Surrogate-model predictions

ML-hybrid DFT (HSE06) predicts that the Br–P complex (Br(O)–P(Ti)) in tetragonal STO [I4/mcm] has a pair binding energy (Br(O)• + P(Ti)× -> (Br(O)-P(Ti))•, positive = bound) of 0.29 eV. surrogate hybrid DFT (HSE06) predicts that the Fe–Se complex (Fe(Ga)–Se(As)) in gallium(III) arsenide has a pair binding energy (Fe(Ga)× + Se(As)• -> (Fe(Ga)-Se(As))•, positive = bound) of 0.19 eV.